Surrogate-model predictions for possibly hypothetical materials (not first-principles results).

ML-r2SCAN+rVV10 shifted to the HSE06 gap run on TlMg2InCl8 in P2/m finished: estimated absorption onset relative to the band gap = 0.239 eV
ML-r2SCAN+rVV10 shifted to the HSE06 gap run on KRu(NH3)6(ClO4)2Cl2 in R-3 finished: estimated absorption onset relative to the band gap = 1.485 eV